Properties predicted by machine learning for possibly hypothetical materials.

At the ML-r2SCAN+rVV10 with HSE06 band edges level, a film of Ba₂SnO₄(001) (I4/mmm) on Mg₂Sn(110) (Fm3̄m), coincidence cell 3 shows a valence offset (film less substrate) of -3.64 eV.
According to ML-r2SCAN+rVV10 with HSE06 band edges, a film of CdP₂(100) (Pna2₁) on CdZnTe₂(100) (P4̄m2) [zincblende (110)] has a valence offset (film less substrate) of -0.08 eV.
According to ML-r2SCAN+rVV10 with HSE06 band edges, a film of CsF(100) (Fm3̄m) on AgAlSe₂(101) (I4̄2d) has a valence offset (film less substrate) of -1.68 eV.
According to ML-r2SCAN+rVV10 with HSE06 band edges, Fm-3m MnSe(100) on P63/mmc ScAl3C3(10-10) has a valence offset (film less substrate) of -0.40 eV.
At the ML-r2SCAN+rVV10 with HSE06 band edges level, a film of SrF₂(110) (Fm3̄m) on YI₃(0001) (R3̄) shows a valence offset (film less substrate) of -2.01 eV.
According to ML-r2SCAN+rVV10 with HSE06 band edges, a film of RbHgF₃(110) (Pm3̄m) on Si(111) (Fd3̄m) has a valence offset (film less substrate) of -1.46 eV.
At the ML-r2SCAN+rVV10 with HSE06 band edges level, a film of LaSF(001) (P4/nmm) on YPtSb(110) (F4̄3m) shows a valence offset (film less substrate) of -2.74 eV.
According to ML-r2SCAN+rVV10 with HSE06 band edges, P-31m CdAs2O6(10-10) on R3m Ga3PO7(11-20) has a valence offset (film less substrate) of -0.58 eV.
At the ML-r2SCAN+rVV10 with HSE06 band edges level, a film of KF(100) (Fm3̄m) on Bi₂Se₃O₁₀(100) (C2/c) shows a valence offset (film less substrate) of -0.32 eV.
At the ML-r2SCAN+rVV10 with HSE06 band edges level, a film of AlSb(110) (F4̄3m) on MoS₂(0001) (P6₃/mmc), coincidence cell 2 shows a valence offset (film less substrate) of 0.52 eV.
At the ML-r2SCAN+rVV10 with HSE06 band edges level, a film of Sb₂Te₃(0001) (R3̄m) on Mg₂Si(110) (Fm3̄m) shows a valence offset (film less substrate) of -0.12 eV.
According to ML-r2SCAN+rVV10 with HSE06 band edges, a film of CrCl₃(0001) (R3̄) on SnO₂(100) (P4₂/mnm) has a valence offset (film less substrate) of 0.92 eV.
According to ML-r2SCAN+rVV10 with HSE06 band edges, a film of BaTiO₃(010) (Amm2) on Ba₂ZnAs₂(010) (Ibam) has a valence offset (film less substrate) of -3.35 eV.
According to ML-r2SCAN+rVV10 with HSE06 band edges, a film of Bi₂Te₃(0001) (R3̄m) on Tl₂S₃(110) (Cmc2₁) has a valence offset (film less substrate) of -0.37 eV.
At the ML-r2SCAN+rVV10 with HSE06 band edges level, a film of Rb₂Te(111) (Fm3̄m) on GaP(100) (F4̄3m), coincidence cell 2 shows a valence offset (film less substrate) of -0.52 eV.
At the ML-r2SCAN+rVV10 with HSE06 band edges level, a film of InSe(0001) (P6̄m2) on LaSeF(101̄0) (P6₃/mmc) shows a valence offset (film less substrate) of -0.32 eV.